Al0.8125Ga0.1875As/In0.375Ga0.625As0.375P0.625 on InP(110) was studied in ML-HSE06 + SOC (remark: this method failed a lab check), where its VBM of the first layer relative to the second layer equals -0.18 eV.
Within ML-r2SCAN+rVV10 with HSE06 band edges, P21/m ZrSe3(001) on Pnnm OsSb2(010) is found to have a VBM of the film relative to the substrate of 0.10 eV.